# Neural-network predictions for real and hypothetical materials (not simulated directly)

triclinic BiTe (space group P1, no. 1) was studied in ML-r²SCAN+rVV10, where its modulus of elasticity in shear equals 13.1 GPa.
Within ML-r²SCAN, tetragonal InMn₄ (space group I4/mmm, no. 139) is found to have a modulus of elasticity in shear of 41.1 GPa.
Within ML-r²SCAN, BeSiP2 (space group I-42d) is found to have a modulus of elasticity in shear of 77 GPa.
Within ML-r²SCAN, tetragonal Tb₅TiAg₂Bi₂ (space group P4₂/mmc, no. 131) is found to have a modulus of elasticity in shear of 30.7 GPa.
monoclinic Cu₂Ba₅SiO₈ (space group P2/m, no. 10) was studied in ML-r²SCAN+U, where its modulus of elasticity in shear equals 32.1 GPa.
Within ML-r²SCAN+rVV10, monoclinic Zn₂Al₂Se₅ (space group P2₁, no. 4) is found to have a modulus of elasticity in shear of 25.7 GPa.
rhombohedral W₄P₃Se₂ (space group R3m, no. 160) was studied in ML-r²SCAN+D4, where its modulus of elasticity in shear equals 60 GPa.
Within ML-r²SCAN+rVV10, hexagonal V₅P₆ (space group P6₃/mcm, no. 193) is found to have a modulus of elasticity in shear of 114 GPa.
Within ML-r²SCAN, orthorhombic TaOAs (space group Pbca, no. 61) is found to have a modulus of elasticity in shear of 78 GPa.
Within ML-r²SCAN+rVV10, triclinic C₁₆H₂₂NiN₄O₈ (space group P-1, no. 2) is found to have a modulus of elasticity in shear of 8.9 GPa.
trigonal Ni₃Ge₅Si (space group P3m1, no. 156) was studied in ML-r²SCAN, where its modulus of elasticity in shear equals 39.2 GPa.
Within ML-r²SCAN, tetragonal Ti₈MnCo₄Si₂Sn₃As₂ (space group I-4m2, no. 119) is found to have a modulus of elasticity in shear of 84 GPa.
monoclinic Y₂BaTiO₆ (space group C2, no. 5) was studied in ML-r²SCAN, where its modulus of elasticity in shear equals 61 GPa.
triclinic Sr₄Mg₃TiAs₈ (space group P1, no. 1) was studied in ML-r²SCAN+rVV10, where its modulus of elasticity in shear equals 29.3 GPa.
Within ML-r²SCAN, Cs3Mn6In6Ga3Ge5 (space group P-3m1) is found to have a modulus of elasticity in shear of 19.7 GPa.
Within ML-r²SCAN+rVV10, MgBe5SnPoTe6 (space group P1) is found to have a modulus of elasticity in shear of 29.4 GPa.
monoclinic Al₉Sb₇Te₃ (space group Cm, no. 8) was studied in ML-r²SCAN+rVV10, where its modulus of elasticity in shear equals 26.7 GPa.
Within ML-r²SCAN, tetragonal Sm₁₅Ga₄W₁₂N₃O₄ (space group I4/mmm, no. 139) is found to have a modulus of elasticity in shear of 75 GPa.
Within ML-r²SCAN, monoclinic Ca₂Zn₁₅Ga₄Cu₇Pd₄ (space group Cc, no. 9) is found to have a modulus of elasticity in shear of 42.0 GPa.
tetragonal MgZnGeC₃ (space group P4/nmm, no. 129) was studied in ML-r²SCAN, where its modulus of elasticity in shear equals 65 GPa.
Within ML-r²SCAN, rhombohedral AgAlO₂ (space group R-3m, no. 166) is found to have a modulus of elasticity in shear of 63 GPa.
Within ML-r²SCAN, tetragonal NbCo₂Al₃ (space group P4/mmm, no. 123) is found to have a modulus of elasticity in shear of 110 GPa.
Ta2PdB2 (space group P4/mbm) was studied in ML-r²SCAN, where its modulus of elasticity in shear equals 154 GPa.
hexagonal TaZn₅ (space group P-62m, no. 189) was studied in ML-r²SCAN, where its modulus of elasticity in shear equals 59 GPa.
Within ML-r²SCAN, Th2Sb2AsN (space group C2/m) is found to have a modulus of elasticity in shear of 38.1 GPa.
Within ML-r²SCAN, orthorhombic Y₃TcO₇ (space group Amm2, no. 38) is found to have a modulus of elasticity in shear of 74 GPa.
orthorhombic Ba₆Sr₃Mn₂₃Ni₄ (space group Pmm2, no. 25) was studied in ML-r²SCAN+rVV10, where its modulus of elasticity in shear equals 19.2 GPa.
Within ML-r²SCAN, tetragonal BaLa₈Mn₃Zn₁₃Ni₁₂ (space group P-4m2, no. 115) is found to have a modulus of elasticity in shear of 23.5 GPa.
Within ML-PBEsol, Zr8Al5SiC10 (space group P63/mmc) is found to have a modulus of elasticity in shear of 150 GPa.
TaW3C3 (space group Pm-3m) was studied in ML-r²SCAN, where its modulus of elasticity in shear equals 222 GPa.
Within ML-r²SCAN, monoclinic TiTa₃B₈ (space group C2/m, no. 12) is found to have a modulus of elasticity in shear of 236 GPa.
Within ML-r²SCAN, tetragonal Pr₂RuO₅ (space group I4/m, no. 87) is found to have a modulus of elasticity in shear of 60 GPa.